# Surrogate-model predictions for possibly hypothetical materials

According to ML-r2SCAN with HSE06 band edges, Sr<sub>Ge</sub> in GeSe<sub>4</sub>Sr<sub>3</sub> (Pmm2, #25) (remark: further charges may be stable) has an ε(-/0) − E<sub>v</sub> of 1.99 eV.

At the ML-r2SCAN level, Mn4FeAl5 (P4/mmm) shows an estimated bandgap energy of 0.00 eV.

At the ML-r2SCAN+rVV10 level, a-(La<sub>2</sub>O<sub>3</sub>)<sub>0.5</sub>(Ta<sub>2</sub>O<sub>5</sub>)<sub>0.27</sub>(Al<sub>2</sub>O<sub>3</sub>)<sub>0.23</sub> (remark: a learned potential made the glass) shows a formation energy per atom of -3.49 eV atom⁻¹.

At the ML-HSE06 level, a (101) slab of AgLiP<sub>2</sub>S<sub>6</sub> (C2/m, #12) (from the bulk band edges) shows an ionisation energy of 6.36 eV.

At the ML-r2SCAN+rVV10 level, amorphous Si62Al38 oxynitride with 53% N (remark: a learned potential made the glass) shows a tensile modulus of 183 GPa.

According to an ML model of the study of adsorption in HSE06+D4 (starting from r2SCAN's structures), a (111) slab of lead yttrium sulfide PbY<sub>2</sub>S<sub>4</sub> (Fd-3m, #227) has a H* adsorption energy ΔE<sub>ads</sub> (hybrid DFT, HSE06+D4) of 0.55 eV.

At the ML-r2SCAN level, Ca<sub>7</sub>Ni<sub>13</sub> intermetallic (Cmcm, #63) shows an elastic shear modulus of 38.5 GPa.

At the ML-r2SCAN level, Re in the W matrix (T = 700 K) shows a grain boundary segregation free energy of -0.55 eV.